Machine-learning estimates for known or invented materials (not first-principles results):

Within ML-HSE, the point defect P(S) in Ba2GeS4 (space group Ama2, #40) (remark: further charges may be stable) is found to have a (0/−1) CTL above the VBM of 1.69 eV.

Within ML-r2SCAN0, rhodium tribromide (space group P-3c1, #165) is found to have a static relative permittivity of 5.91.

MoB3As5 (space group P3m1, #156) was studied in ML-r²SCAN, where its orientation-averaged linear expansion coefficient α(300 K) equals 5.2 ×10⁻⁶ K⁻¹.

NaCo3Rh2Ta2O12 (space group Pn-3, #201) was studied in ML-r²SCAN, where its estimated band gap equals 0.49 eV.